Machine-learning estimates, not calculations

crystal; symmetry; system; theory; remark; result
HfO4Zr; Pc; Sc_{Hf}–Sc_{Zr} center, chemically ordered alloy; estimated HSE; -; pair binding energy (positive = bound) for neutral pair from neutral constituents 0.86 eV
InGaZnO4; P2/m; As on In's site next to interstitial H, an ordered alloy; ML-estimated HSE; -; pair binding energy (positive = bound) for As_{In}^0 + H_{i}^+ -> (As_{In}-H_{i})^+ 0.72 eV
alpha-Al2O3; R-3c; Li_{Al}–Ti_{Al} center; ML-predicted HSE; -; pair binding energy (positive = bound) for Fermi energy at the valence band edge -0.26 eV
wurtzite GaN; -; Cu_{i}–Li_{i} center; ML-HSE; shallow levels aren't counted; (2+/0) thermodynamic transition level above the valence band edge 2.58 eV
CdTe; F-43m; Hf migration by the interstitial mechanism, zinc-blende, charge 0; ML-predicted HSE; -; migration barrier 1.13 eV
monoclinic O2Zr; -; P_{O}–Sn_{Zr} center; ML-estimated HSE; -; pair binding energy (positive = bound) for P_{O}^5+ + Sn_{Zr}^0 -> (P_{O}-Sn_{Zr})^5+ 0.82 eV
hexagonal La2O3; P-3m1; N on O's site next to Ni on La's site; estimated HSE; -; pair binding energy (positive = bound) for N_{O}^5+ + Ni_{La}^+ -> (N_{O}-Ni_{La})^6+ 1.86 eV
4H-CSi; P6_3mc; diffusion of the Ba_{Si}-V_{Si} complex, net charge 0; surrogate r²SCAN; -; migration barrier 4.88 eV
α-quartz SiO2; P3221; Cu on Si's site next to I on O's site; ML-estimated HSE; shallow levels aren't counted; (-/2-) thermodynamic transition level above the valence band edge 5.06 eV
HfO4Si; I4_1/amd; Mg_{Hf}–C_{i} center; ML-HSE; shallow levels aren't counted; (3+/2+) thermodynamic transition level below the conduction band edge 7.23 eV
ferroelectric orthorhombic HfO2; -; Al_{Hf}–Lu_{Hf} center; surrogate HSE; shallow levels aren't counted; (0/2-) thermodynamic transition level above the valence band edge 1.44 eV
In2O3; Ia-3; Si migration by the interstitial mechanism, bixbyite, charge +2; ML-r²SCAN; -; migration barrier 1.6 eV